# A fitted model's guesses for real and hypothetical materials (not calculations)

With ML-DFT (r2SCAN), we obtain for tetragonal Sc5Co4Ga [P4/mmm, No. 123] an absorptive part of the interband relative permittivity at 1 eV of 20.
Calculations on Mg2Zr3TiC2 [P3m1] with ML-DFT (r2SCAN) yield an absorptive part of the interband relative permittivity at 1 eV of 28.
Calculations on orthorhombic Ti5GeSi2 [Cmcm, No. 63] with ML-DFT (r2SCAN) yield an absorptive part of the interband relative permittivity at 1 eV of 33.
Calculations on trigonal Y8In2TeS10 [P-3m1, No. 164] with ML-r2SCAN+rVV10 yield an absorptive part of the interband relative permittivity at 1 eV of 13.
Calculations on hexagonal ZrPd2Ga3 [P6/mmm, No. 191] with ML-DFT (r2SCAN) yield an absorptive part of the interband relative permittivity at 1 eV of 23.
With ML-r2SCAN+rVV10, we obtain for orthorhombic Y5SbSe4 [Immm, No. 71] an absorptive part of the interband relative permittivity at 1 eV of 3.2.
With ML-DFT (r2SCAN), we obtain for AuTi4N3 [P63/mmc] an absorptive part of the interband relative permittivity at 1 eV of 56.
With ML-r2SCAN+rVV10, we obtain for Nb2NiTe6 [C2/m] an absorptive part of the interband relative permittivity at 1 eV of 14.
With ML-r2SCAN+rVV10, we obtain for tetragonal Au4InAg2Sb [I4/mmm, No. 139] an absorptive part of the interband relative permittivity at 1 eV of 53.
Calculations on hexagonal Se4Ir2Ni [P63/mmc, No. 194] with ML-DFT (r2SCAN) yield an absorptive part of the interband relative permittivity at 1 eV of 23.
With ML-DFT (r2SCAN), we obtain for orthorhombic Tm3Ca2Al2 [Cmmm, No. 65] an absorptive part of the interband relative permittivity at 1 eV of 30.
Calculations on tetragonal Sc6Cu12TeRu4 [I4/mmm, No. 139] with ML-DFT (r2SCAN) yield an absorptive part of the interband relative permittivity at 1 eV of 33.